Compound	Symmetry	Method	Interband part of Im ε(ω) at a photon energy of 0.75 eV
O2PdPt3Al2	P3m1	ML-DFT (r2SCAN)	24.8
Pb8Ir4Ce	P4/mmm	ML-r2SCAN+rVV10	46.8
Ta4Ni5Ba2	Fmmm	ML-DFT (r2SCAN)	43.2
Co7Ti	R-3m	ML-DFT (r2SCAN)	60
Pt5MgGe	P4/mmm	ML-DFT (r2SCAN)	36.1
Ir3VMg2	Cmmm	ML-DFT (r2SCAN)	38.5
Ni4BaP2	R-3m	ML-DFT (r2SCAN)	33.3
In2BiS4	Imma	ML-r2SCAN+rVV10	2.63
NiTbGe	I4_1md	ML-DFT (r2SCAN)	36.8
NbThAl	C2/m	ML-DFT (r2SCAN)	60
YCeFe2N4	P2/m	ML-DFT (r2SCAN)	13.4
Pd3Co2Zn7Sc3	C2/m	ML-DFT (r2SCAN)	59
MgCu2Au	Pmmn	ML-DFT (r2SCAN)	46.3
LaB4	P4/mbm	ML-DFT (r2SCAN)	29.9
Zr9Nb2PC2	P-3m1	ML-DFT (r2SCAN)	51
Rh3Sr2Ge2	C2/m	ML-DFT (r2SCAN)	32.4
Pt4Sn6Hf2La2Sr	P-62m	ML-DFT (r2SCAN)	32.1
Al8La3Ca	P3m1	ML-DFT (r2SCAN)	62
Fe3Mn2Zr	R3m	ML-DFT (r2SCAN)	62
La2Al5Sn	Cm	ML-DFT (r2SCAN)	49.8
GaZn14Ag	Amm2	ML-DFT (r2SCAN)	43.8
Te2Nb3S6	P6_3/mcm	ML-r2SCAN+rVV10	5.6
Ca3Cu2AuMg3	P-62m	ML-DFT (r2SCAN)	56
Rh7Ca4P6	Im-3m	ML-DFT (r2SCAN)	32.7